Estimates for ideal, clean interfaces

When cubic PdCu3(111) covered by cubic MgPd(111) is calculated with ML-r2SCAN+rVV10, the work of separation (WoS) is 2.91 J/m².
When Pm-3m YPt3(110) on Fm-3m RaF2(111) is calculated with ML-r2SCAN+rVV10 (remark: this method failed a lab check: work of separation), the work of separation (WoS) is 1.69 J/m².
We ran ML-r2SCAN+rVV10 on hexagonal cadmium sulfide (10-10) covered by hexagonal Hf5Al3N(0001) (remark: this method failed a lab check: work of separation) and found that its work of separation (WoS) is 2.28 J/m².
We ran ML-r2SCAN+rVV10 on P4/mmm PdHg(110) on Pm-3m HoTl(110) and found that its work of separation (WoS) is 2.16 J/m².
We ran ML-r2SCAN+rVV10 on orthorhombic scandium monosilicide (111) covered by monoclinic Pd7Se2(001) and found that its work of separation (WoS) is 2.83 J/m².
We ran ML-r2SCAN+rVV10 on cubic cesium hydride (110) covered by tetragonal Ta2Ni(211) (remark: this method failed a lab check: work of separation) and found that its work of separation (WoS) is 1.24 J/m².
We ran ML-r2SCAN+rVV10 on Fm-3m Ir(111) on Pnma IrSi(101) and found that its work of separation (WoS) is 4.56 J/m².
We ran ML-r2SCAN+rVV10 on anti-ThCr2Si2-type Gd2BiO2(101) covered by hexagonal Pt2B(0001) and found that its work of separation (WoS) is 1.99 J/m².
We ran ML-r2SCAN+rVV10 on fcc copper(100) covered by tetragonal zirconium dihydride (101) and found that its work of separation (WoS) is 2.51 J/m².
When tetragonal tantalum dioxide (110) covered by orthorhombic Cu3Sn(100) is calculated with ML-r2SCAN+rVV10, the work of separation (WoS) is 1.1 J/m².
We ran ML-r2SCAN+rVV10 on Fd-3m SrPd2(111) on P63/mmc Ti2GaN(0001) and found that its work of separation (WoS) is 2.65 J/m².
We ran ML-r2SCAN+rVV10 on cubic boron phosphide (111)B covered by cubic rhodium silicide (111) (remark: this method failed a lab check: work of separation) and found that its work of separation (WoS) is 3.19 J/m².
We ran ML-r2SCAN+rVV10 on cubic aluminum phosphide (110) covered by monoclinic strontium metaniobate (010) and found that its work of separation (WoS) is 0.86 J/m².
When monoclinic HZO(001) [ferroelectric hafnia (100)] covered by silica(001) (P41212) is calculated with ML-r2SCAN+rVV10, the work of separation (WoS) is 3.13 J/m².
When perovskite gadolinium scandate (110) covered by palmierite-type strontium orthovanadate (0001) is calculated with ML-r2SCAN+rVV10, the work of separation (WoS) is 1.36 J/m².
We ran ML-r2SCAN+rVV10 on cubic TbHg(111) covered by monoclinic tantalum diarsenide (10-1) and found that its work of separation (WoS) is 2.6 J/m².
We ran ML-r2SCAN+rVV10 on Pmmn TaNi3(001) on Fdd2 PtF4(100) (remark: this method failed a lab check: work of separation) and found that its work of separation (WoS) is 2.41 J/m².
When zinc-blende beryllium telluride (100) covered by tetragonal dimolybdenum boride (001) is calculated with ML-r2SCAN+rVV10 (remark: this method failed a lab check: work of separation), the work of separation (WoS) is 2.71 J/m².
We ran ML-r2SCAN+rVV10 on cubic gallium antimonide (111)B covered by zinc-blende zinc telluride (111)A and found that its work of separation (WoS) is 1.62 J/m².
When monoclinic CuNbO3(110) covered by tetragonal V3B2(100) is calculated with ML-r2SCAN+rVV10 (remark: this method failed a lab check: work of separation), the work of separation (WoS) is 2.86 J/m².
When the BaO-terminated barium zirconate (001) (cubic perovskite structure)/lanthanum(001) interface is calculated with ML-r2SCAN+rVV10 (remark: this method failed a lab check: a work of adhesion's change between two substrates), the interfacial cleavage energy is 1.09 J/m².
When Cmcm TiSi2(001) on P4/mbm KAlF4(001) is calculated with ML-r2SCAN+rVV10 (remark: this method failed a lab check: work of separation), the work of separation (WoS) is 0.16 J/m².
We ran ML-r2SCAN+rVV10 on P63/mmc Hf(10-10) on P63/mmc BN(0001) (remark: this method failed a lab check: work of separation) and found that its work of separation (WoS) is 0.56 J/m².
When P63/mmc VP(10-10) on R3m CsGeI3(11-20) is calculated with ML-r2SCAN+rVV10 (remark: this method failed a lab check: work of separation), the work of separation (WoS) is 0.47 J/m².
We ran ML-r2SCAN+rVV10 on orthorhombic CaTi2O4(021) covered by cubic tantalum nitride (100) and found that its work of separation (WoS) is 3.02 J/m².
We ran ML-r2SCAN+rVV10 on cubic strontium sulfide (100) covered by cubic dititanium carbide (100) (remark: this method failed a lab check: work of separation) and found that its work of separation (WoS) is 0.96 J/m².
We ran ML-r2SCAN+rVV10 on Pm-3m LuMg(100) on Pm-3n Nb3Te(111) and found that its work of separation (WoS) is 3.1 J/m².
We ran ML-r2SCAN+rVV10 on bcc lithium(110) covered by monoclinic Pt3Si(10-1) and found that its work of separation (WoS) is 2.86 J/m².
We ran ML-r2SCAN+rVV10 on β-TeO3(0001) covered by hexagonal niobium disilicide (0001) (remark: this method failed a lab check: work of separation) and found that its work of separation (WoS) is 5.22 J/m².
We ran ML-r2SCAN+rVV10 on monoclinic molybdenum dioxide (010) covered by hexagonal NbAu2(10-10) and found that its work of separation (WoS) is 3.23 J/m².
We ran ML-r2SCAN+rVV10 on trigonal SrMg2As2(0001) covered by cubic gallium nitride (110) and found that its work of separation (WoS) is 1.36 J/m².
When trigonal germanium dioxide (10-10) covered by tetragonal molybdenum dioxide (100) is calculated with ML-r2SCAN+rVV10 (remark: this method failed a lab check: work of separation), the work of separation (WoS) is 2.84 J/m².